# ML estimates for possibly hypothetical materials (not calculations)

Compound; Space group; Functional; Remark; Result
Hg3AsSe4I (2L); -; ML-r²SCAN+rVV10; this method failed a lab check; interlayer separation energy 0.314 J m⁻²
SrLa2Si2(10-12); P-31m, No. 162; ML-DFT (r2SCAN); -; surface energy σ 0.80 J m⁻²
MnGe2P3; R3m, No. 160; ML-DFT (r2SCAN); -; enthalpy of formation -0.08 eV per atom
KF(100) (Fm-3m)/SnSe2(0001) (P-3m1) heterojunction; -; ML-r²SCAN+rVV10 with HSE06 band edges; -; valence band discontinuity ΔE_v (positive if higher in the film) -1.54 eV